At the ML-r2SCAN meta-GGA level, Ca2Li2Zn3Ga (Cm) shows a Pugh ratio (K/G) of 1.58.

At the ML-r2SCAN meta-GGA level, CaLaIn<sub>2</sub> (P4/mmm, No. 123) shows a Pugh ratio (K/G) of 1.86.

At the ML-r2SCAN meta-GGA level, CoCu5AgBe3 (P4mm) shows a Pugh ratio (K/G) of 2.34.

According to ML-r2SCAN meta-GGA, Mn3V10Cr2Pt2Rh3 (Cmm2) has a Pugh ratio (K/G) of 1.79.

According to ML-r2SCAN meta-GGA, Y<sub>2</sub>RuRhIn (Imm2, No. 44) has a Pugh ratio (K/G) of 3.26.

At the ML-r2SCAN meta-GGA level, Ni2Ga2Sn (Pmmn) shows a Pugh ratio (K/G) of 2.25.

At the ML-r2SCAN meta-GGA level, CrRh6Al (Cmmm) shows a Pugh ratio (K/G) of 1.94.

At the ML-r2SCAN meta-GGA level, YbCu4Cd (F-43m) shows a Pugh ratio (K/G) of 2.46.

According to ML-r2SCAN meta-GGA, Ti4C2In (Cmcm) has a Pugh ratio (K/G) of 1.62.

At the ML-r2SCAN meta-GGA level, Sr₆Ca₃AlIrAu (I4/mmm) shows a Pugh ratio (K/G) of 1.78.

At the ML-r2SCAN+rVV10 level, SOBr<sub>2</sub> (P-3m1, No. 164) shows a Pugh ratio (K/G) of 1.82.

According to ML-r2SCAN meta-GGA, BaY<sub>7</sub>Al<sub>8</sub>CuSn<sub>3</sub> (P-4m2, No. 115) has a Pugh ratio (K/G) of 1.53.

At the ML-r2SCAN meta-GGA level, ZnSiO<sub>2</sub> (R-3m, No. 166) shows a Pugh ratio (K/G) of 2.22.

At the ML-r2SCAN meta-GGA level, Ca<sub>4</sub>Mn<sub>8</sub>CoSi<sub>2</sub>Pd<sub>8</sub> (P1, No. 1) shows a Pugh ratio (K/G) of 2.47.

At the ML-r2SCAN meta-GGA level, Y<sub>24</sub>Sc<sub>8</sub>In<sub>3</sub>Au (I4/mmm, No. 139) shows a Pugh ratio (K/G) of 1.73.

At the ML-r2SCAN meta-GGA level, Pt2TiO6 (Pnn2) shows a Pugh ratio (K/G) of 2.52.